Estimated by a model fitted to DFT

Q: What does ML-predicted HSE06 give for interstitial Cu next to interstitial H in polar orthorhombic HfO2 (remark: shallow levels aren't counted)?
A: The transition level for +3/+2 relative to the VBM is 2.04 eV.